Estimated by a model fitted to DFT

ML-HSE06 predicts that the Be interstitial adjacent to Al at a site normally held by Hf in monoclinic HfO2 has a binding energy (positive if they attract) (Al_Hf(0) + Be_i(+2) → Al_Hf–Be_i(+2)) of 0.79 eV.

ML-HSE06 gives the S_Ge-Zn_Ge complex in Ge-I a pair binding energy for a Fermi level at the conduction band's bottom of 0.97 eV.

ML-estimated HSE06 gives the nearest-neighbour pair of an empty In lattice site and the Hf-on-Zn substitution in InGaZnO4 in P2/m (an ordered alloy) a pair binding energy for a Fermi level at the valence band's top of 0.24 eV.

surrogate HSE06 gives a Be atom occupying a Ge site next to a Be atom occupying a Ge site in rutile GeO2 a binding energy for Be_Ge(-1) + Be_Ge(-1) → Be_Ge–Be_Ge(-2) of 0.67 eV.